## Ba3Ta2O8 [R-3m, #166]
ML-HSE results
reflectivity below the band gap: 0.085